Estimated by a model fitted to DFT

| compound | theory | remark | separation work [J/m²] |
|---|---|---|---|
| film of YRh2(100) on Cu3Al(001) | ML-estimated r2SCAN+rVV10 | - | 3.19 |
| film of Ru(10-10) on Rh2P(111) | ML-estimated r2SCAN+rVV10 | - | 3.7 |
| film of SrRuO3(010) on ZnSe(100) | ML-estimated r2SCAN+rVV10 | this method failed a lab check: work of separation | 1.55 |
| film of FePt(001) on Cu3Au(100) | ML-estimated r2SCAN+rVV10 | - | 4.57 |
| Pm-3m Cu3Au(111) on P63/mmc Ta4AlC3(0001) | ML-estimated r2SCAN+rVV10 | - | 3.96 |
| film of Zn(10-10) on Nb3S4(10-10) | ML-estimated r2SCAN+rVV10 | - | 1.46 |
| P63/mmc Ho(0001) on Pnma Sr2Ge(100) | ML-estimated r2SCAN+rVV10 | this method failed a lab check: work of separation | 1.38 |
| Pm-3n W(110) on I4/mmm Ba2HfS4(110) | ML-estimated r2SCAN+rVV10 | this method failed a lab check: work of separation | 2.06 |
| film of K2S3(010) on WO3(001) | ML-estimated r2SCAN+rVV10 | - | 0.61 |
| film of Ti2AlC(0001) on HfH2(112) | ML-estimated r2SCAN+rVV10 | - | 2.89 |
| film of ZnCr2O4(110) on GaSb(110) | ML-estimated r2SCAN+rVV10 | - | 1.28 |
| film of MoSi2(001) on Mo(111) | ML-estimated r2SCAN+rVV10 | - | 4.44 |